Machine-learning estimates for possibly hypothetical materials (not simulated directly):

With ML-r2SCAN, we obtain for La$_{2}$Pd$_{3}$ZnSb$_{4}$ (space group No. 115) a plasma frequency of 3.28 eV.
Calculations on Ba$_{4}$CaInAl$_{5}$ (space group No. 7) with ML-r2SCAN yield a plasma frequency of 1.66 eV.
Calculations on Ra$_{3}$AlO$_{5}$ (space group No. 140) with ML-r2SCAN yield a plasma frequency of 1.24 eV.
Calculations on SrGe$_{2}$As$_{2}$ (space group No. 139) with ML-r2SCAN yield a plasma frequency of 4.23 eV.
Calculations on WRh$_{2}$Zn (space group No. 123) with ML-r2SCAN yield a plasma frequency of 6.60 eV.
Calculations on Ca$_{3}$AlCd$_{3}$ (space group No. 12) with ML-r2SCAN yield a plasma frequency of 3.51 eV.
Calculations on ordered Mn$_{5}$HgAs$_{0.5}$P$_{1.5}$Ir$_{2}$ (space group No. 164) with ML-r2SCAN yield a plasma frequency of 2.44 eV.
With ML-r2SCAN, we obtain for SrSc2PtAu4 (space group R-3m) a plasma frequency of 3.77 eV.
Calculations on Mn$_{3}$Fe$_{3}$Cu$_{2}$ (space group No. 47) with ML-r2SCAN yield a plasma frequency of 4.22 eV.
With ML-r2SCAN, we obtain for Y$_{3}$LaSi$_{8}$ (space group No. 115) a plasma frequency of 4.26 eV.
With ML-r2SCAN, we obtain for Y$_{4}$ScAl$_{5}$ (space group No. 123) a plasma frequency of 3.30 eV.
With ML-r2SCAN+rVV10, we obtain for La$_{6}$SnBi$_{5}$ (space group No. 12) a plasma frequency of 2.43 eV.
Calculations on Ca2AgIn3 (space group P63/mmc) with ML-r2SCAN yield a plasma frequency of 3.17 eV.
With ML-r2SCAN, we obtain for YNi6Fe6 (space group Immm) a plasma frequency of 3.77 eV.
Calculations on Mn2Co2PdPtAl2 (space group P-4m2) with ML-r2SCAN yield a plasma frequency of 4.87 eV.
Calculations on AgMnO3 (space group Im-3) with ML-r2SCAN+U yield a plasma frequency of 2.46 eV.
With ML-r2SCAN, we obtain for Sr$_{2}$Pd$_{3}$Zn$_{2}$ (space group No. 12) a plasma frequency of 4.33 eV.
Calculations on ScTiN$_{2}$ (space group No. 129) with ML-r2SCAN yield a plasma frequency of 4.94 eV.
Calculations on ZnInTe (space group No. 139) with ML-r2SCAN+rVV10 yield a plasma frequency of 3.89 eV.
Calculations on ZrPtGe$_{2}$ (space group No. 129) with ML-r2SCAN yield a plasma frequency of 4.28 eV.
With ML-r2SCAN, we obtain for Y$_{8}$Hg$_{2}$Ta (space group No. 12) a plasma frequency of 1.60 eV.
With ML-r2SCAN, we obtain for LaMn$_{3}$Pt$_{3}$Rh$_{21}$Au$_{2}$ (space group No. 107) a plasma frequency of 3.45 eV.
With ML-r2SCAN, we obtain for AgHf$_6$N$_3$ (space group #11) a plasma frequency of 2.32 eV.
With ML-r2SCAN, we obtain for BaLa8Nb4Co6 (space group Im-3) a plasma frequency of 2.04 eV.